ML estimates for possibly hypothetical materials (not calculations).

We ran ML-r2SCAN on orthorhombic RaSr2Y3Br8F7 (No. 25) and found that its mean lattice thermal conductivity with one isotope of each element at 300 K by the Boltzmann equation in r2SCAN is 0.88 W/(m K). We ran ML-r²SCAN+rVV10 on tetragonal AgIn5S8 (No. 111) (at a temperature of 300 K) and found that its isotopically pure lattice thermal conductivity is 2.10 W/(m K). We ran ML-r2SCAN on tetragonal manganese gallium selenide (MnGa2Se4) (No. 121) (at a temperature of 300 K) and found that its isotopically pure lattice thermal conductivity is 9.0 W/(m K). We ran ML-r²SCAN+U on monoclinic CaVF4 (No. 12) (at a temperature of 300 K) and found that its isotopically pure lattice thermal conductivity is 6.7 W/(m K). We ran ML-r2SCAN on orthorhombic ZnIn2SiN4 (No. 31) (temperature: 300) and found that its mean lattice thermal conductivity with one isotope of each element at 300 K by the Boltzmann equation in r2SCAN is 31.9 W/(m K). When monoclinic Si2TeO2 (No. 9) (at a temperature of 300 K) is calculated with ML-r²SCAN+rVV10, the isotopically pure lattice thermal conductivity is 2.66 W/(m K). We ran ML-r²SCAN+U on rhombohedral Cu4Co3GaO8 (No. 166) (at a temperature of 300 K) and found that its isotopically pure lattice thermal conductivity is 56 W/(m K). When Rb2Ti3O7 (Pnma) is calculated with ML-r2SCAN, the mean lattice thermal conductivity with one isotope of each element at 300 K by the Boltzmann equation in r2SCAN is 2.46 W/(m K). When tetragonal Li5Lu3Ag10Te4Se8 (No. 129) (at a temperature of 300 K) is calculated with ML-r2SCAN, the isotopically pure lattice thermal conductivity is 0.54 W/(m K). When tetragonal GaLaP2 (No. 122) (at a temperature of 300 K) is calculated with ML-r2SCAN, the isotopically pure lattice thermal conductivity is 2.44 W/(m K). We ran ML-r2SCAN on Li15Ge7Pb7ClO32 (Pcca) and found that its mean lattice thermal conductivity with one isotope of each element at 300 K by the Boltzmann equation in r2SCAN is 1.16 W/(m K). When trigonal CdZr2O6 (No. 162) (at a temperature of 300 K) is calculated with ML-r2SCAN, the isotopically pure lattice thermal conductivity is 3.09 W/(m K). We ran ML-r2SCAN on monoclinic dysprosium oxysulfate (Dy2O2(SO4)) (No. 15) (at a temperature of 300 K) and found that its isotopically pure lattice thermal conductivity is 4.0 W/(m K). We ran ML-r²SCAN+U on monoclinic Sr6Ti3SiO14 (No. 6) (at a temperature of 300 K) and found that its isotopically pure lattice thermal conductivity is 2.08 W/(m K). We ran ML-r2SCAN on tetragonal ScSnSbO6 (No. 102) (temperature: 300) and found that its mean lattice thermal conductivity with one isotope of each element at 300 K by the Boltzmann equation in r2SCAN is 25.5 W/(m K). When triclinic Mg15Ti16OsO48 (No. 1) (at a temperature of 300 K) is calculated with ML-r2SCAN, the isotopically pure lattice thermal conductivity is 5.7 W/(m K).